Estimates for ideal, clean interfaces

When ThN (111) (Fm-3m) on top of MoC (11-20) (P-6m2) is calculated with ML-r2SCAN+rVV10, the work of separation per unit area is 3.73 J m⁻². We ran ML-r2SCAN+rVV10 on P21/c SrBiO3(011) on R-3 CaSnF6(01-12) and found that its work of separation per unit area is 0.69 J m⁻². When HoTe (100) (Fm-3m) on top of Nb2C (201) (Pnma) is calculated with ML-r2SCAN+rVV10, the work of separation per unit area is 2.13 J m⁻². We ran ML-r2SCAN+rVV10 on Zn2SnO4 (100) (Imma) [spinel (110)] on top of ScNiBi (110) (F-43m) and found that its work of separation per unit area is 2.16 J m⁻².